Wherever a method is named below, the value is a machine-learned estimate of what it would give, not a calculation or measurement. Some random noise has been added.

Based on estimated HSE06, the pair stabilization energy (energy saved by combining two neutral defects into a neutral complex) for a single vanadium interstitial as a nearest neighbour of the Au-on-Ga substitution in zinc-blende GaSb is estimated at 1.7 eV.
Turning to the Be-on-Hf substitution and one C atom in place of a host O atom in adjacent positions in the HfSiO4 (I41/amd) lattice, the estimated HSE06 pairing energy (isolated neutral defects minus neutral pair, positive if bound) amounts to 3.7 eV.
When the Ge_La substitutional defect and one Zn atom in place of a host La atom side by side in hexagonal La2O3 (remark: all defects neutral) is treated with estimated HSE06, the pair binding energy is about 3.5 eV.
Modelling ZrSiO4 with the Si vacancy sitting right next to the Au-on-Zr substitution (remark: all defects neutral) with estimated HSE06, one finds that the binding energy is 2.6 eV.
[estimated HSE06] The association energy (energy released on pairing, with all species neutral) for a single Sr atom replacing C as a nearest neighbour of a single Be atom replacing C in C (Fd-3m) is 5.43 eV.
For reference, the estimated HSE06 pair dissociation energy (energy needed to split the neutral pair into isolated neutral defects) for one W atom in an interstitial position and the O vacancy on neighbouring sites in Y2O3 is 1.89 eV.
